Properties predicted by machine learning (not simulated directly).

Crystal  Symmetry  Method  Total (electronic + ionic) dielectric constant
RhSbS  Pmn2_1  ML-r2SCAN and r2SCAN+rVV10  23
Mn3Fe4V6O24  P-1  ML-r2SCAN+U+rVV10, with HSE06's ε∞  14
Li6CaGeO7  F222  ML-r²SCAN  10
La3CrS6  R-3  ML-r2SCAN and HSE06  14